Values estimated by a neural network (not first-principles results)

Formula, Symmetry, System, Functional, Heat of solution from its element [eV]
α-Ta, -, sulfur dissolved at low concentration, ML-r2SCAN, -0.1
fcc Ge, -, silver dissolved at low concentration, ML-r2SCAN, 1.1
Co, Fm-3m, dilute Si solute, ML-r2SCAN, -1.1
Fe, "Im-3m, no. 229", nitrogen dissolved at low concentration, ML-r2SCAN, 1.3
alpha-Cr, -, cobalt dissolved at low concentration, ML-r2SCAN, 0.6
Cu, -, chromium dissolved at low concentration, ML-r2SCAN, 0.6
Al, -, ruthenium dissolved at low concentration, ML-r2SCAN, -1.8
Rh, Fm-3m, dilute Mg solute, ML-r2SCAN, -0.8
Mn, "I-43m, no. 217", tin dissolved at low concentration, ML-r2SCAN, -0.3
Sb, "R-3m, no. 166", barium dissolved at low concentration, ML-r²SCAN+rVV10, -1.1